Learned estimates of DFT results (not simulated directly):

Calculations on the Rh_Si–Si_Rh double antisite in Fe1 Rh1 Si1 in Pnma, no. 62 (charge: 0) with ML-r2SCAN yield an energy to exchange two nearby atoms of 2.01 eV. With ML-r2SCAN, we obtain for As1 Ca1 Ga1 Hf4 Sb3 in R3, no. 146 a shear modulus of 52 GPa. With ML-r2SCAN+rVV10 with HSE06 band edges, we obtain for monolayer ZrNCl on Ir(111) (remark: this method failed a lab check) an electron barrier of 0.53 eV. Calculations on a Hf_Sc center in O4 Sc1 V1 in Cmcm, no. 63 with ML-r2SCAN with HSE06 band edges (remark: further charges may be stable) yield a transition level above valence band (+1/0) of 3.76 eV. With ML-r2SCAN with hybrid band edges, we obtain for Y0.9Hf0.1O1.55 on a monolayer MoS2 substrate (remark: a learned potential made the glass; this method failed a lab check) an electron barrier of 3.42 eV. Calculations on Li1 Nb6 P1 Pd1 Si1 in P-1, no. 2 with ML-r2SCAN yield an estimated band gap of 0.00 eV. Calculations on the (0 1 0) Au2 Ba1 Bi4 surface in Cmmm, no. 65 with an ML model of the study of adsorption in HSE06+D4 (starting from r2SCAN+rVV10's structures) yield an adsorption energy of H by HSE06+D4 of 0.35 eV. With ML-HSE06, we obtain for the (0 1 0) K5 P4 Sr1 Ta1 surface in Cc, no. 9 (from the bulk band edges) an ionization potential of 2.49 eV. With ML-r2SCAN, we obtain for the Pd_Ir–Ir_Pd double antisite in Ir3 Pd1 in Pm-3m, no. 221 (charge: 0) an energy to exchange two nearby atoms of 0.04 eV. Calculations on the a-SiO2/a-HfO2 heterostructure with a ternary oxide interlayer of 50 cation% Dy and 50 cation% Ho with ML-r2SCAN (remark: a learned potential made the glass; this method failed a lab check; the HfO2 is largely crystalline) yield a threshold shift of -0.361 V. Calculations on Cr3 Ga1 K1 Te10 V2 in Cmmm, no. 65 with ML-r2SCAN+rVV10 yield an estimated band gap of 0.00 eV. Calculations on Fd-3m Ge(100) on P-3m1 BaMg2Sb2(0001) with ML-r2SCAN+rVV10 with HSE06 band edges yield a valence offset (film less substrate) of 0.65 eV. Calculations on ScAg on a SiGe(110) substrate with ML-r2SCAN with HSE06 band edges (remark: this method failed a lab check) yield an electron barrier of 0.48 eV. With ML-r2SCAN with hybrid band edges, we obtain for Zr0.7Lu0.3Se1.85 on a GaN substrate (remark: a learned potential made the glass; this method failed a lab check) an electron barrier of 0.76 eV. With ML-r2SCAN+U, we obtain for Mo1 Na3 O8 P2 in P-3m1, no. 164 an estimated band gap of 3.93 eV. With ML-r2SCAN, we obtain for a neutral v_N center in Ba1 Be8 N6 in C2/m, no. 12 (N-rich limit) a formation energy of 4.88 eV. With ML-r2SCAN+U, we obtain for Cu3 O2 Sr1 in P-3m1, no. 164 an estimated band gap of 0.91 eV. With ML-r2SCAN+U, we obtain for Br8 Co2 Cs1 Rb1 in R-3c, no. 167 a formation energy of -0.97 eV per atom. Calculations on amorphous Eu0.7Sc0.3O1.5 on InSb with ML-r2SCAN with hybrid band edges (remark: a learned potential made the glass; this method failed a lab check) yield an electron barrier of 2.99 eV. Calculations on WIr on a Ga2AsSb(110) substrate with ML-r2SCAN yield an interface energy of 1.05 J/m². With ML-r2SCAN, we obtain for Al1 As1 H1 Li1 O5 in P-1, no. 2 (remark: without LO-TO splitting) a highest zone-center phonon frequency of 3621 cm⁻¹. Calculations on a neutral Fe vacancy in YFe3 in Pm-3m (Fe-rich) with ML-r2SCAN yield a formation energy of 0.60 eV. Calculations on Sc3CdC2 in P63/mmc with ML-r2SCAN yield a bulk modulus of 87 GPa. With ML-r2SCAN and HSE06, we obtain for AgVF6 in P42/mcm a static dielectric constant of 8.0. Calculations on YBiAl2Mo2O12 in I-42d with ML-r2SCAN+U yield a shear modulus of 74 GPa. Calculations on the Hf3Al3C5(0001) (P63/mmc)/HfGeTe4(010) (Cmc21) interface, coincidence cell 2 with ML-r2SCAN+rVV10 (remark: this method failed a lab check) yield a work of separation of 1.27 J/m². Calculations on NbN on a ZnO(0001) substrate with ML-r2SCAN yield an interface energy of -1.77 J/m². Calculations on the (0001) Ga6 Hf2 Os10 Rh9 Ta6 Zr5 surface in R3, no. 146 with ML-r2SCAN yield a surface energy of 2.41 J/m². With ML-r2SCAN+rVV10, we obtain for Ba5 O21 Si8 in C2/c, no. 15 a mean electron effective mass of 0.49 electron masses. Calculations on Mg4 S1 Te3 in P-4m2, no. 115 with ML-r2SCAN yield a mean lattice thermal conductivity with one isotope of each element at 300 K by the Boltzmann equation in r2SCAN of 9.3 W/(m K). With ML-r2SCAN, we obtain for V3B2 on a GaP(100) substrate an interface energy of 1.07 J/m². With ML-r2SCAN, we obtain for the (1 1 0) In1 Pb1 Pt1 surface in F-43m, no. 216 a work function of 4.28 eV.